# A fitted model's guesses for real and hypothetical materials (not first-principles results)

ML-r2SCAN predicts that K<sub>2</sub>BiNpO<sub>6</sub> (space group Fm-3m) has an effective mass (holes) of 1.3 m_0. ML-r²SCAN with HSE06 band edges gives the interface between NbCrN and 4H-SiC(0001) (remark: this method failed a lab check) an n-type barrier height of 1.3 eV.